# Learned estimates of DFT results (not simulated directly)

With ML-r2SCAN with HSE06 band edges, we obtain for Zr3Ga2 on O-terminated diamond(001) (remark: this method failed a lab check) an n-type barrier height of 3.17 eV.

With ML-r2SCAN with HSE06 band edges, we obtain for the ZrRh3/Si(100) interface, with Er segregation (remark: this method failed a lab check; 4f levels left out) an n-type barrier height of 0.48 eV.

With ML-r2SCAN with HSE06 band edges, we obtain for the YGa2/6H-SiC(0001) interface (remark: this method failed a lab check) an n-type barrier height of 1.04 eV.

Calculations on the BaSi6/InGaP2(110) interface with ML-r2SCAN with HSE06 band edges (remark: this method failed a lab check) yield an n-type barrier height of 0.82 eV.

Calculations on the Ta2Co/H-terminated diamond(111) interface with ML-r2SCAN with HSE06 band edges (remark: this method failed a lab check) yield an n-type barrier height of 4.40 eV.

With ML-r2SCAN with HSE06 band edges, we obtain for the Ti5Sn3/Ga2AsSb(001) interface (remark: this method failed a lab check) an n-type barrier height of 0.13 eV.

Calculations on the ScCu/4H-SiC(000-1) interface with ML-r2SCAN with HSE06 band edges (remark: this method failed a lab check) yield an n-type barrier height of 1.32 eV.

With ML-r2SCAN with HSE06 band edges, we obtain for the Zr2Ni/Ga2AsSb(001) interface (remark: this method failed a lab check) an n-type barrier height of 0.04 eV.

With ML-r2SCAN with HSE06 band edges, we obtain for the NbCr2/CdTe(110) interface (remark: this method failed a lab check) an n-type barrier height of -0.05 eV.

Calculations on the VP4/Si(111) interface, with Ge segregation with ML-r2SCAN with HSE06 band edges (remark: this method failed a lab check) yield an n-type barrier height of 0.41 eV.

Calculations on the Dy/AlN(0001) interface with ML-r2SCAN with HSE06 band edges (remark: this method failed a lab check; 4f levels left out) yield an n-type barrier height of 2.01 eV.

With ML-r2SCAN with HSE06 band edges, we obtain for the TiNi2Ga/AlAs(001) interface (remark: this method failed a lab check) an n-type barrier height of 0.74 eV.

Calculations on the Mg3La/AlAs(001) interface with ML-r2SCAN with HSE06 band edges (remark: this method failed a lab check) yield an n-type barrier height of 0.46 eV.

With ML-r2SCAN with HSE06 band edges, we obtain for ZrB2 on GaN(000-1) (remark: this method failed a lab check) an n-type barrier height of -0.08 eV.

Calculations on the WIr3/SiGe(100) interface with ML-r2SCAN with HSE06 band edges (remark: this method failed a lab check) yield an n-type barrier height of 0.74 eV.

Calculations on the NbPtSi/CdSe(000-1) interface with ML-r2SCAN with HSE06 band edges (remark: this method failed a lab check) yield an n-type barrier height of 0.22 eV.

With ML-r2SCAN with HSE06 band edges, we obtain for the Pt2V/β-Ga2O3(100) interface (remark: this method failed a lab check) an n-type barrier height of 0.67 eV.

Calculations on the ScCu2Ga/AlN(10-10) interface with ML-r2SCAN with HSE06 band edges (remark: this method failed a lab check) yield an n-type barrier height of 2.44 eV.

With ML-r2SCAN with HSE06 band edges, we obtain for the TiIr3/β-Ga2O3(100) interface (remark: this method failed a lab check) an n-type barrier height of 0.54 eV.

Calculations on the Pt3Si/AlSb(110) interface with ML-r2SCAN with HSE06 band edges (remark: this method failed a lab check) yield an n-type barrier height of 0.98 eV.

Calculations on the V3Ir/GaSb(100) interface with ML-r2SCAN with HSE06 band edges (remark: this method failed a lab check) yield an n-type barrier height of 0.49 eV.

Calculations on TiSi2 on GaN(0001) with ML-r2SCAN with HSE06 band edges (remark: this method failed a lab check) yield an n-type barrier height of 0.55 eV.

With ML-r2SCAN with HSE06 band edges, we obtain for the Mo5Si3/AlN(000-1) interface (remark: this method failed a lab check) an n-type barrier height of 2.38 eV.

Calculations on HfNi2Ga on AlN(10-10) with ML-r2SCAN with HSE06 band edges (remark: this method failed a lab check) yield an n-type barrier height of 2.64 eV.